Crystal & Functional & Remark & Formation energy per atom (E$_{form}$) [eV atom⁻¹] \\
\hline
melt-quenched amorphous Ta$_{10.9}$Nb$_{10.9}$La$_{9.4}$O$_{68.8}$ & ML-r2SCAN+rVV10 & a learned potential made the glass & -3.22 \\
amorphous Si62P25Ti9B4 oxide & ML-r2SCAN+rVV10 & a learned potential made the glass & -2.80 \\
amorphous Co67Zr20Ga13 oxide & ML-r2SCAN+rVV10 & a learned potential made the glass & -2.24 \\
melt-quenched amorphous Si$_{17.8}$Zn$_{10.8}$W$_{6.3}$O$_{65.2}$ & ML-r2SCAN+rVV10 & a learned potential made the glass & -2.47 \\
amorphous iron-silicon-boron (89 at.% Fe, 5 at.% Si and 6 at.% B) & ML-DFT-r2SCAN & a learned potential made the glass & 0.06 \\
amorphous iron-lead-boron (72 at.% Fe, 15 at.% Pb and 13 at.% B) & ML-DFT-r2SCAN & a learned potential made the glass & 0.18 \\
amorphous Fe76P18K6 & ML-DFT-r2SCAN & a learned potential made the glass & -0.07 \\
amorphous Co35Fe30B16Nb19 & ML-DFT-r2SCAN & a learned potential made the glass & 0.00 \\
melt-quenched amorphous Y$_{32.6}$Ti$_{6.2}$O$_{61.2}$ & ML-r2SCAN+rVV10 & a learned potential made the glass & -3.77 \\
melt-quenched amorphous iron-zinc-selenium (13 at.% Fe, 13 at.% Zn and 74 at.% Se) & ML-r2SCAN+rVV10 & a learned potential made the glass & -0.24 \\
melt-quenched amorphous Si$_{28.4}$Y$_{7.4}$Al$_{3.1}$O$_{38.5}$N$_{22.6}$ & ML-r2SCAN+rVV10 & a learned potential made the glass & -2.39 \\
melt-quenched amorphous Hf$_{25}$Ti$_{8.3}$O$_{66.7}$ & ML-r2SCAN+rVV10 & a learned potential made the glass & -3.64 \\
melt-quenched amorphous indium-strontium-sulfur (14 at.% In, 5 at.% Sr and 81 at.% S) & ML-r2SCAN+rVV10 & a learned potential made the glass & -0.29 \\
melt-quenched amorphous Ta$_{12.5}$Al$_{9.3}$Zr$_{5.4}$Nb$_{4.8}$O$_{68}$ & ML-r2SCAN+rVV10 & a learned potential made the glass & -3.14 \\
amorphous Si89B4Al4Ba3 oxynitride with 80% N & ML-r2SCAN+rVV10 & a learned potential made the glass & -1.40 \\
melt-quenched amorphous SiC$_{7.333}$ (3.146 g/cm3) & ML-r2SCAN+rVV10 & a learned potential made the glass & 0.57 \\
amorphous Ge86Te9Ti5 oxide & ML-r2SCAN+rVV10 & a learned potential made the glass & -1.74 \\
melt-quenched amorphous titanium-antimony (44 at.% Ti and 56 at.% Sb) & ML-r2SCAN+rVV10 & a learned potential made the glass & -0.19 \\
melt-quenched amorphous Zr$_{29.1}$Hf$_2$La$_{1.7}$Al$_1$O$_{66.2}$ & ML-r2SCAN+rVV10 & a learned potential made the glass & -3.68 \\
melt-quenched amorphous Sn$_{14.1}$Si$_{13.4}$In$_{6.9}$O$_{65.5}$ & ML-r2SCAN+rVV10 & a learned potential made the glass & -2.19 \\
melt-quenched amorphous Ta$_{21.4}$Ba$_{12.6}$O$_{66}$ & ML-r2SCAN+rVV10 & a learned potential made the glass & -3.20 \\
amorphous Ti49Ta42Ba9 oxide & ML-r2SCAN+rVV10 & a learned potential made the glass & -3.20 \\
amorphous Fe66In19La15 oxide & ML-r2SCAN+rVV10 & a learned potential made the glass & -2.30 \\
melt-quenched amorphous silver-niobium-selenium (44 at.% Ag, 9 at.% Nb and 47 at.% Se) & ML-r2SCAN+rVV10 & a learned potential made the glass & -0.18 \\
melt-quenched amorphous Si$_{20}$Ge$_{13.3}$O$_{66.7}$ & ML-r2SCAN+rVV10 & a learned potential made the glass & -2.47 \\
melt-quenched amorphous Ge$_{0.938}$C$_{0.062}$:H (36 at.% H, 2.097 g/cm3) & ML-r2SCAN+rVV10 & a learned potential made the glass & 0.24 \\
melt-quenched amorphous tantalum-tin-selenium (33 at.% Ta, 16 at.% Sn and 51 at.% Se) & ML-r2SCAN+rVV10 & a learned potential made the glass & -0.57 \\
melt-quenched amorphous indium-arsenic (16 at.% In and 84 at.% As) & ML-r2SCAN+rVV10 & a learned potential made the glass & -0.06 \\
amorphous Si65Lu35 oxide & ML-r2SCAN+rVV10 & a learned potential made the glass & -3.22 \\
amorphous Co58Bi27Ti15 oxide & ML-r2SCAN+rVV10 & a learned potential made the glass & -1.88 \\
melt-quenched amorphous Ga$_{21.8}$Si$_{15.2}$O$_{63}$ & ML-r2SCAN+rVV10 & a learned potential made the glass & -2.38 \\
amorphous Ge37Sb17Ga11Ag35 & ML-r2SCAN+rVV10 & a learned potential made the glass & 0.23 \\